Machine-learning estimates, not calculations

[surrogate r2SCAN+rVV10] Ni3Si (111)/ScF3 (100) (remark: this method failed a lab check: work of separation): work of separation (WoS) = 0.43 J/m²
[surrogate r2SCAN+rVV10] MoSe2 (0001)/Ga4GeO8 (20-1): work of separation (WoS) = 0.3 J/m²
[surrogate r2SCAN+rVV10] PtSn2 (110)/Cu (111): work of separation (WoS) = 2.13 J/m²
[surrogate r2SCAN+rVV10] Cmcm LaRh(010) on R-3m Ba2NF(0001) (remark: this method failed a lab check: work of separation): work of separation (WoS) = 0.8 J/m²